ML estimates.

Crystal & Space group & System & Functional & Remark & Result \\
\hline
Ga3Rh2Sc2 & C2/m, No. 12 & - & ML-DFT (r2SCAN) & - & estimated energy gap 0.0 eV \\
Sb2Te8Tl & R-3m, No. 166 & - & ML-DFT (r2SCAN) & - & formation enthalpy 0.0 eV/atom \\
B8F32Ga7Y & I-42m, No. 121 & - & ML-DFT (r2SCAN) & - & hole eff. mass 7 m_e \\
amorphous SiO2–HfO2 dielectric stack incorporating a layer of Bi–Ce–O with cation fractions of 75% Bi and 25% Ce & - & - & ML-DFT (r2SCAN) & a learned potential made the glass; this method failed a lab check; the HfO2 is largely crystalline & gate threshold voltage shift -0.64 V \\
Cd3O6S & P-1, No. 2 & (010) surface plane & ML-DFT (r2SCAN) & - & γ_surf 0.5 J m⁻² \\
ScZr2Au6 & C2/m & - & ML-DFT (r2SCAN) & - & formation enthalpy -0.7 eV/atom \\
FeZn53 & F-43m, No. 216 & - & ML-DFT (r2SCAN) & - & bulk modulus B 91 GPa \\
K2SnTe4U & P2/m, No. 10 & (22-1) surface plane & ML-DFT (r2SCAN) & - & E_vac − E_VBM 4.1 eV \\
glassy Ta0.54Si0.46O2.27 & - & - & ML-DFT (r2SCAN) & a learned potential made the glass & estimated band gap (tail states included) 3.9 eV \\
CdTe(111)B/Bi2GeTe4(0001) interface & - & - & ML-r²SCAN+rVV10 with HSE06 band edges & - & valence band lineup (CdTe measured from Bi2GeTe4) 0.4 eV \\
glassy ZnSnInOx (Zn:Sn:In = 43:32:25) & - & - & ML-r²SCAN+rVV10 & a learned potential made the glass & modulus of elasticity 111 GPa \\
Mn2Al9 & C2/m & (100) surface & an ML model of the study of adsorption in HSE06+D4 (starting from r²SCAN's structures) & - & ΔE_H* (HSE06+D4) -0.5 eV \\